{"formula": "tetragonal Y5Rh4Zn", "sg": "P4/mmm, no. 123", "xc": "ML-DFT-r2SCAN", "imaginary part of the relative permittivity at 633 nm": 9.8}
{"formula": "FNiBi2", "sg": "P4/nmm", "xc": "ML-r2SCAN+rVV10", "imaginary part of the relative permittivity at 633 nm": 17.6}